Estimates for ideal, clean interfaces

formula	functional	remark	interfacial work of separation [J m-2]
I-4 Ni3P(110) on P4/mmm NbRu(101)	ML-estimated r²SCAN+rVV10	-	3.91
In (110) [I4/mmm] deposited on CaWO$_{4}$ (101) [I4$_{1}$/a]	ML-estimated r²SCAN+rVV10	this method failed a lab check: work of separation	0.42
NiGe (011) [Pnma] deposited on Pd$_{7}$Se$_{4}$ (010) [P2$_{1}$2$_{1}$2]	ML-estimated r²SCAN+rVV10	-	2.41
P63/mmc AlTi4N3(0001) on P-6m2 TaN(10-11)	ML-estimated r²SCAN+rVV10	-	4.39
Ti$_{2}$O$_{3}$ (11$\bar{2}$0) [R$\bar{3}$c] deposited on SnSe$_{2}$ (0001) [P$\bar{3}$m1]	ML-estimated r²SCAN+rVV10	this method failed a lab check: work of separation	0.95
Ta (110) [Im$\bar{3}$m] deposited on Ag$_{2}$SO$_{4}$ (011) [Fddd]	ML-estimated r²SCAN+rVV10	this method failed a lab check: work of separation	2.45
ZrSi (010) [Cmcm] deposited on Pd$_{7}$Se$_{4}$ (100) [P2$_{1}$2$_{1}$2]	ML-estimated r²SCAN+rVV10	-	2.61
Na$_{2}$PtO$_{2}$ (011) [Immm] deposited on K$_{3}$Bi (0001) [P6$_{3}$/mmc]	ML-estimated r²SCAN+rVV10	-	0.7
Ni$_{2}$In$_{3}$ (0001) [P$\bar{3}$m1] deposited on Y$_{4}$C$_{5}$ (010) [Pbam]	ML-estimated r²SCAN+rVV10	-	2.26
GaN (10$\bar{1}$0) [P6$_{3}$mc] deposited on BaBr$_{2}$ (100) [Pnma]	ML-estimated r²SCAN+rVV10	-	0.66
Au (100) [Fm$\bar{3}$m] deposited on Cd (0001) [P6$_{3}$/mmc]	ML-estimated r²SCAN+rVV10	-	2
La$_{2}$BiO$_{2}$ (101) [I4/mmm] deposited on TiW (111) [Fd$\bar{3}$m] [bcc (111)]	ML-estimated r²SCAN+rVV10	-	2.59